Machine-learning estimates, not calculations

The F_O–V_O complex with charge +3 in SrTiO3 (tetragonal) was studied in estimated HSE06, where its energy barrier for diffusion (excluding formation) equals 0.61 eV.
Within ML-estimated HSE06, indium on the gallium site next to a nickel interstitial in β-Ga2O3 is found to have a binding energy (positive if they attract) (In_Ga(0) + Ni_i(+1) → In_Ga–Ni_i(+1)) of 0 eV.
Mobile interstitial Au in the +2 charge state in HfZrO4 (Pc) (ordered ferroelectric) was studied in ML-predicted r2SCAN, where its hopping barrier for long-range diffusion equals 1.64 eV.
La interstitial in the +3 charge state in GaP (F-43m) (zinc-blende) was studied in estimated HSE06, where its migration energy equals 1.56 eV.
Within estimated HSE06, a complex of a single Cd atom replacing Ga and Hf at a site normally held by Ga at nearest-neighbour separation in wurtzite GaN (P63mc) is found to have a binding energy (positive if they attract) (Fermi level at mid-gap) of 0.56 eV.
In in interstitial configuration carrying total charge +1 in polar orthorhombic HfO2 was studied in ML-estimated r2SCAN, where its migration barrier equals 1.62 eV.
Al on Si's site next to O on N's site in beta-Si3N4 was studied in estimated HSE06, where its Fermi-level-dependent binding energy at the valence band's top equals 0.7 eV.
Within estimated HSE06, a Fe atom at an interstitial site next to a H atom at an interstitial site in bulk 2H-MoS2 is found to have a binding energy (positive if they attract) (Fe_i(+1) + H_i(-1) → Fe_i–H_i(0)) of 1.23 eV.
A complex of a K interstitial and an O interstitial in low quartz (SiO2) was studied in ML-predicted HSE06, where its binding energy with pair and constituents neutral equals 5.04 eV.
Within ML-HSE06, the Si_Zn-K_i pair in zinc-blende ZnSe (remark: shallow levels aren't counted) is found to have a +3/+1 level below the conduction band minimum of 0.9 eV.
Within estimated HSE06, Mg on the Hf site next to Sc on the Hf site in HfSiO4 (I41/amd) is found to have a binding energy for E_F pinned at mid-gap of -0.65 eV.
Within estimated r2SCAN, migration of interstitial Co in LaAlO3 (R-3c) (rhombohedral, charge +2) is found to have a migration enthalpy of 2.32 eV.
A complex of germanium in place of one yttrium atom and zinc on the yttrium site in bixbyite Y2O3 was studied in ML-HSE06, where its binding energy with pair and constituents neutral equals 3.88 eV.
Within ML-predicted HSE06, a complex of a Cd_Zr substitution and the O vacancy in monoclinic ZrO2 is found to have a binding energy of the complex formed via Cd_Zr(-2) + v_O(+2) → Cd_Zr–v_O(0) of 1.67 eV.
Within ML-estimated HSE06, a nearest-neighbor pair of Pt at a Si site and N at a Si site in 4H-SiC is found to have a complex binding energy with E_F at the valence band's top of 0.24 eV.
Within estimated HSE06, substitutional P on the Zn sublattice paired with Sb in place of one In atom in InGaZnO4 (P2/m) (an ordered alloy) is found to have a complex binding energy, P_Zn(+3) + Sb_In(+2) → P_Zn–Sb_In(+5) of -1.58 eV.